Values estimated by a neural network for possibly hypothetical materials:

ML-HSE06+D3 gives K3AgTe2 (space group Ibam) an estimated band gap of 2.47 eV.

ML-r2SCAN+rVV10 predicts that a Ni(001) coating on Mo-terminated MoC(0001) (tungsten carbide structure) (remark: this method failed a lab check) has a work of separation of 5.24 J/m^2.

ML-HSE gives Na on Ba's site in BaHf2O5 (space group C2/m) (remark: further charges may be stable) an acceptor level (0/-) above E$_v$ of 0.67 eV.

ML-r2SCAN+rVV10 predicts that 1T'-MoTe$_2$(001) deposited on YCo$_5$(0001) (remark: this method failed a lab check) has a work of separation of 1.72 J/m^2.

ML-r²SCAN gives tetragonal Sc$_3$Lu$_5$La$_2$Te$_3$S$_2$ (space group I4$_1$/amd, tetragonal) an estimated band gap of 0.00 eV.

ML-HSE06 with spin–orbit coupling gives the In$_x$Ga$_{1-x}$N (x = 0.1875)/In$_{0.25}$Al$_{0.3125}$Ga$_{0.4375}$N heterojunction on GaN(0001) (remark: this method failed a lab check) a CBO (second layer relative to the first layer) of 0.22 eV.

ML-DD-RSH-CAM with spin-orbit coupling gives tetragonal Ca$_2$As$_2$O$_7$ (space group P4$_1$2$_1$2, tetragonal) an estimated band gap of 7.92 eV.

ML-r²SCAN gives tetragonal SnCa$_4$ScHfGe (space group P4/mmm, tetragonal) a bulk modulus B$_0$ of 46.3 GPa.

ML-r2SCAN+U+rVV10 predicts that the (211) surface plane of cubic CuNa$_2$O$_2$ (space group I-43d, cubic) has a surface energy per unit area of 0.87 J/m^2.

ML-r2SCAN with HSE06 band edges gives the V_N defect in MnC3O4N3 (space group C2/m, #12) (remark: further charges may be stable) an acceptor level (0/-) above E$_v$ of 2.04 eV.

an ML model of a learned potential predicts that amorphous Sc58Al36Si6 oxide has a dens. of 3.47 g/cc.

ML-r²SCAN gives the interface between crystalline ReN and a-ZrO$_2$ (remark: a learned potential made the glass) a work per unit area to separate the interface without relaxation of 2.29 J/m^2.

ML-r2SCAN with HSE06's shift gives B$_{0.38}$Lu$_{0.31}$Si$_{0.31}$O$_x$ glass (remark: a learned potential made the glass; this method failed a lab check) an estimated Tauc gap of 6.55 eV.

ML-r²SCAN gives Ta7N9 (space group C2/m) a bulk modulus B$_0$ of 293 GPa.

ML-r²SCAN predicts that SrLa2ScHf5Se3S10 (space group C2/m) has an estimated band gap of 0.00 eV.

ML-r2SCAN+rVV10 gives orthorhombic In$_3$Te$_3$I (space group Pnma, orthorhombic) an electron effective mass of 0.35 m0.